1. bilayer HfNCl: ML-r2SCAN+rVV10 (remark: this method failed a lab check) interlayer separation energy 0.25 J m⁻²